formula  symmetry  system  functional  VBM depth below vacuum [eV]
SrCdMg(SO4)F4  #38  (010) face  ML-r²SCAN  7.50
CsCa2In2Br9  P21/c  (10-1) surface  ML-r2SCAN+rVV10  6.36
Mg26AlAsSe26  #216  (110) face  ML-r²SCAN  5.83
Fe(AsO3)2  P21/c  (20-1) surface  ML-r2SCAN+U+rVV10  6.75
BaBeI4  #141  (101) face  ML-r2SCAN+rVV10  6.47
AuInGeSe3  #63  (010) face  ML-r2SCAN+D4  5.22
LiScO2  I41/amd  (110) surface  ML-r²SCAN  5.48
LaYSiS5  #129  (101) face  ML-r²SCAN  5.88
MgSc2Si2O8  #14  (100) face  ML-r²SCAN  7.37
Cs16W7O29  #1  (011) face  ML-r²SCAN  4.10
ThTeSe  Pnma  (001) surface  ML-r²SCAN  5.35
Pd21As8Br18  #225  (100) face  ML-r²SCAN  5.73
SrTiO3  #46  (010) face  ML-r²SCAN  6.37
CdP2  Cmc21  (010) surface  ML-r2SCAN+rVV10  4.80
Hg4LaPSe4  #87  (001) face  ML-r2SCAN+rVV10  5.41
ordered Mg0.9375Cd0.0625Se0.5S0.5  #42  (001) face  ML-r2SCAN+rVV10  6.38
KMnAs2O7  P-1  (20-1) surface  ML-r2SCAN+U  6.49
K2MoF5  #15  (001) face  ML-r2SCAN+U  4.41
RbSbIF3  #2  (1-10) face  ML-r2SCAN+rVV10  5.90
Li2EuGeS4  I-42m  (110) surface  ML-r²SCAN  3.21
NaInO2  #166  (10-14) face  ML-r²SCAN  5.28
BaGeS3  #11  (001) face  ML-r2SCAN+rVV10  5.36
Ba3La2RuO8  #140  (101) face  ML-r²SCAN  2.36
Mo3Se2S2  #1  (10-1) face  ML-r2SCAN+D4  5.14